Estimated by a model fitted to DFT

crystal  symmetry  case  theory  remark  result
3C-gallium(III) phosphide  -  N–Br defect pair (N_P–Br_P)  surrogate HSE06  -  binding energy E_b (Br_P^+2 + N_P^0 -> (Br_P-N_P)^+2, positive = bound) 0.12 eV
wurtzite gallium(III) nitride  P63mc, hexagonal  Sn–F defect pair (Sn_Ga–F_N)  surrogate HSE06  shallow levels aren't counted  ε(+3/+1) − E_v 1.44 eV
2H-WSe2  P63/mmc  Ca on W's site next to Mo on W's site  surrogate HSE06  shallow levels aren't counted  E_c − ε(0/-1) 1.04 eV
monoclinic HZO  Pc, monoclinic  O–La defect pair (O_i–La_Hf), ordered mixed crystal  surrogate HSE06  -  binding energy E_b (La_Hf^0 + O_i^+2 -> (La_Hf-O_i)^+2, positive = bound) 0.87 eV